Surrogate-model predictions

- P4/mmm TlAlF4(001)/P42/nmc HfO2(001): ML-estimated r²SCAN+rVV10 work per unit area to separate the interface into two free surfaces 0.4 J/m^2
- Pm-3m SmRh(111)/P-3m1 PtSe2(0001): ML-estimated r²SCAN+rVV10 work per unit area to separate the interface into two free surfaces 2 J/m^2
- P4/mbm V3B2(100) on Cmcm HfSi2(021): ML-estimated r²SCAN+rVV10 work per unit area to separate the interface into two free surfaces 4.2 J/m^2
- P-6m2 WC(11-20) on P-6m2 ZrTe(11-20): ML-estimated r²SCAN+rVV10 work per unit area to separate the interface into two free surfaces 2.6 J/m^2
- F-43m CuCl(110) on Fm-3m BaF2(110): ML-estimated r²SCAN+rVV10 work per unit area to separate the interface into two free surfaces 0.2 J/m^2
- P4/mbm V3B2(201)/R-3m RbSmO2(10-11): ML-estimated r²SCAN+rVV10 (remark: this method failed a lab check: work of separation) work per unit area to separate the interface into two free surfaces 1.2 J/m^2
- P63/mmc Tm(10-10)/R-3m KErS2(0001): ML-estimated r²SCAN+rVV10 (remark: this method failed a lab check: work of separation) work per unit area to separate the interface into two free surfaces 0.8 J/m^2
- Im-3m Ir3Ge7(110)/P63/mmc AgAlO2(10-10): ML-estimated r²SCAN+rVV10 (remark: this method failed a lab check: work of separation) work per unit area to separate the interface into two free surfaces 1.2 J/m^2
- Fd-3m C(111) on R-3m RbLaO2(0001): ML-estimated r²SCAN+rVV10 work per unit area to separate the interface into two free surfaces 0.4 J/m^2
- P63mc GaN(11-20)/Pna21 CdP2(110): ML-estimated r²SCAN+rVV10 work per unit area to separate the interface into two free surfaces 0.9 J/m^2
- Fm-3m InTe(100) on Pnma BiF3(010): ML-estimated r²SCAN+rVV10 (remark: this method failed a lab check: work of separation) work per unit area to separate the interface into two free surfaces 0.4 J/m^2
- Pm-3m BaMoO3(100) on R-3 La4Ti3O12(0001): ML-estimated r²SCAN+rVV10 (remark: this method failed a lab check: work of separation) work per unit area to separate the interface into two free surfaces 1.6 J/m^2
- R-3m LiPb(01-12)/Pnma Sr3GeO(001): ML-estimated r²SCAN+rVV10 (remark: this method failed a lab check: work of separation) work per unit area to separate the interface into two free surfaces 0.8 J/m^2
- Fm-3m NiSi2(110)/Pm-3m PdCu3(100): ML-estimated r²SCAN+rVV10 work per unit area to separate the interface into two free surfaces 3.2 J/m^2
- Cmcm ZrSi2(010)/F-43m TiPtGe(100): ML-estimated r²SCAN+rVV10 (remark: this method failed a lab check: work of separation) work per unit area to separate the interface into two free surfaces 3.4 J/m^2
- P63/mcm Nb5N6(10-12)/I4/mmm TiAl3(101): ML-estimated r²SCAN+rVV10 work per unit area to separate the interface into two free surfaces 3.4 J/m^2
- P4132 Mo3Al2C(110) on Pm-3m Ca3SnO(110): ML-estimated r²SCAN+rVV10 (remark: this method failed a lab check: work of separation) work per unit area to separate the interface into two free surfaces 1.8 J/m^2
- I4/mmm TiGa3(112)/Cmc21 Zn2PN3(100): ML-estimated r²SCAN+rVV10 (remark: this method failed a lab check: work of separation) work per unit area to separate the interface into two free surfaces 1.8 J/m^2
- P63/mmc Zn(10-10)/R-3c TeO3(01-12): ML-estimated r²SCAN+rVV10 (remark: this method failed a lab check: work of separation) work per unit area to separate the interface into two free surfaces 3.3 J/m^2
- P42/n Zr3Si(100)/Fd-3m LuRh2(110): ML-estimated r²SCAN+rVV10 work per unit area to separate the interface into two free surfaces 4.5 J/m^2
- I4/mmm Pr2O2Te(103) on R-3m RbNdS2(10-14): ML-estimated r²SCAN+rVV10 work per unit area to separate the interface into two free surfaces 0.9 J/m^2
- Pbcn Mo2C(010)/R-3m CdCN2(01-12): ML-estimated r²SCAN+rVV10 (remark: this method failed a lab check: work of separation) work per unit area to separate the interface into two free surfaces 2 J/m^2
- P63/mmc MnSb(10-10)/Pnma GeSe(100): ML-estimated r²SCAN+rVV10 (remark: this method failed a lab check: work of separation) work per unit area to separate the interface into two free surfaces 0.4 J/m^2
- Pm-3m RuAl(111)/C2/m Hf2Te(001): ML-estimated r²SCAN+rVV10 work per unit area to separate the interface into two free surfaces 2.8 J/m^2